Properties predicted by machine learning for known or invented materials (not first-principles results):

Ca24Hf3O32Ru in Pm-3m, No. 221 was studied in ML-r2SCAN+U, where its predicted band gap equals 0.96 eV.